Estimates, from a fitted model

For each compound: ML-estimated highest zone-centre phonon frequency [cm-1]; ML-estimated room-temperature thermal conductivity [W/m·K]; ML-estimated volume per atom [Å³]; ML-estimated melting temperature T_m [K]
Te2O: 441 2.52 24 819
Dy2LiPO6: 980 2.59 11.3 1847
LuPdGa: 209 18.1 18.6 1531
TlBrF4: 561 0.75 18.4 475
BiInSSe2 (#160): 256 0.71 26 1025
Na2SnPbO4: 571 2.20 14.3 1293
MnGa2NiO6 (#14): 691 3.79 9.6 1543
H7CoNb12 (#148): 1039 23.9 12.2 1539
BaF7Ni2 (#15): 573 1.94 12.7 1114
HgIn2O4: 618 6.7 13.7 1652
CeSi6: 482 9.9 18.8 1368
Ag2PdI4 (#123): 199 0.471 33 659
Li3PWO7: 1139 2.18 10.7 1170
NdSCl: 297 1.55 24 1547
Cs2As3: 276 0.75 39 894
AlTaSe4: 372 1.96 24 1326